Rough figures, taken from calculations and perturbed at random.

The table lists the approximate HSE06 Eb (neutral defects, energy released on pairing) for the (Vac_O–Hf_Y) defect complex in bixbyite Y2O3 as about 0.1 eV.
The predicted Eb (neutral defects, energy released on pairing) for the (F_i–O_C) defect complex in 4H-SiC, using approximate HSE06, is 3.73 eV.
Applied to the (O_i–B_Si) defect complex in β-Si3N4 (remark: B_Si–O_i(0) can rearrange into a lower defect; B_Si–O_i can rearrange into a lower defect), approximate HSE06 gives the Eb (neutral defects, energy released on pairing) as about 1.53 eV.
When Ge on La's site next to Si on La's site in hexagonal La2O3 (P-3m1) is treated with approximate HSE06, the Eb (neutral defects, energy released on pairing) is 3.13 eV.
The table lists the approximate HSE06 Eb (neutral defects, energy released on pairing) for the (O_N–Ga_Al) defect complex in wurtzite AlN as about 0.38 eV.
The Eb (neutral defects, energy released on pairing) for the (La_Hf–Al_Hf) defect complex in ordered Hf0.5Zr0.5O2 (Pc, alloy with ordered site occupancy) (remark: the host may rearrange around Al_Hf–La_Hf(0)), according to approximate HSE06, is 1.60 eV.
This section concerns the (Sc_Hf–F_O) defect complex in ferroelectric orthorhombic HfO2, whose Eb (neutral defects, energy released on pairing) in approximate HSE06 is about 5.56 eV.
Approximate HSE06 Eb (neutral defects, energy released on pairing) for the (Vac_P–S_P) defect complex in zinc-blende InP (remark: the host may rearrange around S_P–v_P(0)): about 0.9 eV.
Here the Eb (neutral defects, energy released on pairing) for the (Zn_In–Zn_In) defect complex in cubic In2O3 is given by approximate HSE06 as about 1.24 eV.
In approximate HSE06, the Eb (neutral defects, energy released on pairing) associated with the (O_i–O_i) defect complex in zinc-blende Si0.5Ge0.5 (alloy with ordered site occupancy) is 0.50 eV.
Within the approximate HSE06 approximation, the Eb (neutral defects, energy released on pairing) for the (N_i–N_Si) defect complex in diamond cubic Si (Fd-3m) takes the value 2.01 eV.
If approximate HSE06 is used for the (Vac_Sn–Y_Sn) defect complex in α-SnO (P4/nmm), the resulting Eb (neutral defects, energy released on pairing) is 1.1 eV.
Within the approximate HSE06 approximation, the Eb (neutral defects, energy released on pairing) for the (S_As–Ga_As) defect complex in zinc-blende GaAs takes the value 1.3 eV.
With the approximate HSE06 functional, the Eb (neutral defects, energy released on pairing) for the (Vac_O–N_O) defect complex in cuprite Cu2O works out to about -0.1 eV.
Within approximate HSE06, the Eb (neutral defects, energy released on pairing) for the (Vac_Si–Zn_Si) defect complex in c-Si comes to about 2.34 eV.
According to approximate HSE06, the Eb (neutral defects, energy released on pairing) for the (H_i–Ga_Al) defect complex in wurtzite AlN (P6_3mc) equals about 0.33 eV.
In this work, the Eb (neutral defects, energy released on pairing) for the (Ge_C–As_C) defect complex in C (Fd-3m) at the approximate HSE06 level is about -2.08 eV.
